Calculated results with some random noise added

* monoclinic HfO2 (P21/c), nearest-neighbour pair of an empty O lattice site and In substituting for Hf: approximate HSE06 -1/-2 charge-state transition energy above the VBM 5.69 eV
* zinc-blende ZnSe, complex of an Al_Zn substitution and a H_i interstitial: approximate HSE06 binding energy (positive if they attract) (Fermi level at mid-gap) 0.28 eV
* 3C-SiC, nearest-neighbour pair of the V_Si defect and O substituting for C: approximate HSE06 (remark: v_Si can rearrange into a lower defect) binding energy (Fermi level at mid-gap) 2.98 eV
* A-type La2O3, nearest-neighbour configuration of F at a site normally held by O and the Ge_La substitutional defect: approximate HSE06 (remark: the host may rearrange around F_O–Ge_La(-2)) E(-2/-4) − E_VBM 4.6 eV
* zinc-blende InP, first-neighbour pair formed by the In monovacancy and N at a site normally held by P: approximate HSE06 (remark: N_P–v_In(0) can rearrange into a lower defect; the host may rearrange around N_P–v_In(0); N_P–v_In can rearrange into a lower defect; v_In(0) can rearrange into a lower defect; the host may rearrange around v_In(0); v_In can rearrange into a lower defect) charge-neutral pair binding energy -0.23 eV
* tetragonal rutile SnO2, In_Sn-Zn_Sn pair: approximate HSE06 (remark: the host may rearrange around In_Sn–Zn_Sn(-1)) transition level for -1/-2 relative to the VBM 1.32 eV
* hexagonal BN, substitutional Mg on the B site adjacent to a vacancy on the B sublattice: approximate HSE06 (remark: Mg_B–v_B(-2) may not be converged; Mg_B–v_B(-3) may not be converged; Mg_B–v_B can rearrange into a lower defect) ε(-2/-3) referenced to the valence band edge 4.53 eV
* corundum (Al2O3), C_Al-V_Al pair: approximate HSE06 E(-1/-2) − E_VBM 1.66 eV
* HfZrO4 (Pc), aluminum replacing a zirconium atom paired with fluorine substituting for oxygen, an ordered alloy: approximate HSE06 binding energy (positive if they attract) (Al_Zr(-1) + F_O(+1) → Al_Zr–F_O(0)) 0.39 eV
* quartz-type GeO2, aluminum at a germanium site: approximate HSE06 transition level above valence band (+1/0) -0.01 eV
* α-GaN, nearest-neighbor pair of substitutional Cd on the Ga sublattice and substitutional B on the Ga sublattice: approximate HSE06 binding energy of the pair in charge state 0 0.18 eV
* alpha-BeO, boron atom occupying a beryllium site paired with a fluorine atom occupying an oxygen site: approximate HSE06 (remark: B_Be–F_O(-3) can rearrange into a lower defect; B_Be–F_O can rearrange into a lower defect) E_C − ε(-2/-3) 1.02 eV
* β-Ga2O3, Be_Ga-Li_Ga pair: approximate HSE06 thermodynamic charge transition level (-2/-3) from the valence band 2.6 eV
* anatase TiO2, F-on-O substitution directly beside the V_O defect: approximate HSE06 binding energy in the neutral charge state -0.23 eV
* zinc-blende AlAs, -2 state of vacancy-assisted Sn on Al sites (with V_Al): approximate r2SCAN migration barrier (in all three dimensions) 1.89 eV
* silicon, selenium replacing a silicon atom paired with an extra, interstitial chlorine atom: approximate HSE06 pair binding energy at total charge 0 1.41 eV